Estimates, from a fitted model

Columns: ML-estimated average volume per atom [Å³]; ML-estimated formation enthalpy [eV/atom]; ML-estimated Debye temperature [kelvin]; ML-estimated shear modulus [GPa]
CuPdF6 is 11.9, -1.6, 290, 21
NaAg is 23, 0.01, 173, 9
Rb3Au2Br11 is 34, -0.9, 111, 5.3
In8NiO8 is 15.5, -1.5, 339, 47
HfP2H18C6Cl4 is 12.2, -0.36, 226, 5.5
Mg6Te5Se is 32, -1.1, 205, 13
MgW2S5 is 18.3, -1.0, 316, 46
C3I4Cl5O4 is 25, -0.46, 134, 5.1